This document contains no calculations or measurements, only machine-learned estimates of what each named method would give. Some random noise has been added.

With the ML-predicted HSE06 functional, the neutral-state binding energy for Pt at a site normally held by Ge as a nearest neighbour of one Sb atom in place of a host Si atom in SiGe (F-43m) works out to 1.4 eV.
ML-predicted HSE06 predicts the defect-pair binding energy (all species neutral, positive for attraction) for a single Be atom replacing Si immediately neighbouring the In_Si substitutional defect in Si (Fd-3m) to be 0.7 eV.
The entry for the nearest-neighbour pair of N occupying one Ge site and the Cu_Ge substitutional defect in Ge (Fd-3m) records the ML-predicted HSE06 binding energy (neutral pair relative to its separate neutral parts, positive if bound) as 1.6 eV.
ML-predicted HSE06 puts the total neutral-cluster binding energy for a single AsSb3V defect in germanium at 5.75 eV.
Entry for a dopant-vacancy complex of composition CIn2V in Ge: ML-predicted HSE06 total association energy (energy released when the vacancy and all dopants come together, all species neutral) = 2.1 eV.
Going by ML-predicted HSE06, the pair dissociation energy (energy needed to split the neutral pair into isolated neutral defects) for the Ni_Ge substitutional defect and a single Zn atom replacing Ge in adjacent positions in the Ge (Fd-3m) lattice should be about 0.25 eV.
At the ML-predicted HSE06 level, the interstitial-to-cluster binding energy for the Cu interstitial held at a complex of one vacancy and three Sn on adjoining lattice sites in Si (remark: all defects neutral) is 2.2 eV.
At the ML-predicted HSE06 level, the pair dissociation energy (energy needed to split the neutral pair into isolated neutral defects) for the first-neighbour pair formed by the Cu-on-Si substitution and one W atom in an interstitial position in SiGe, ordered as zinc blende (the real alloy is random) is about 2.2 eV.
The short answer is that the ML-predicted HSE06 defect-pair binding energy (all species neutral, positive for attraction) for SiGe, ordered as zinc blende (the real alloy is random) with one Hf atom in place of a host Ge atom sitting right next to an extra C atom between lattice sites is 2.4 eV.
Using ML-predicted HSE06, we find that the neutral-pair binding energy (positive when the pair is more stable than its separate neutral parts) for As at a site normally held by Ge and one F atom in place of a host Ge atom on neighbouring sites in SiGe, ordered as zinc blende (the real alloy is random) is about 1.11 eV.
